Machine-learning estimates, not calculations

Formula, Theory, Ideal work of separation (W_sep) [J m⁻²]
Po (100)/Li (110), ML-estimated r2SCAN+rVV10, 1.48